A fitted model's guesses for materials that may not exist (not first-principles results):

Within ML-r2SCAN+rVV10, H26C21N2O9 [P1] is found to have an average electron effective mass of 10.9 m_e.
Within ML-r2SCAN+rVV10, C12H28ClO [I-4] is found to have an average electron effective mass of 1.62 m_e.
Within ML-r2SCAN+U, Ge3CoF9 [Cc] is found to have an average electron effective mass of 25.9 m_e.
C6H16Cl2N2O3 [P2_1] was studied in ML-r2SCAN+rVV10, where its average electron effective mass equals 4.5 m_e.
HoErLuYO6 [Ibca] was studied in ML-r2SCAN, where its average electron effective mass equals 0.52 m_e.
CaMgSb3Br [P65] was studied in ML-r2SCAN+rVV10, where its average electron effective mass equals 0.35 m_e.
Within ML-r2SCAN, Zn4B2S6O25 [P-3] is found to have an average electron effective mass of 0.59 m_e.
Within ML-r2SCAN+rVV10, Cu5(BO3)Se [P2_1/c] is found to have an average electron effective mass of 0.51 m_e.
Within ML-r2SCAN+rVV10, Cd6Cu4N5O20 [P2_1/c] is found to have an average electron effective mass of 11.4 m_e.
SnGe7P16 [Pm] was studied in ML-r2SCAN, where its average electron effective mass equals 0.53 m_e.
Within ML-r2SCAN, Cu2InGaSe4 [I-4] is found to have an average electron effective mass of 0.074 m_e.
C10H8Er2N4O14Se [C2/c] was studied in ML-r2SCAN+rVV10, where its average electron effective mass equals 8.0 m_e.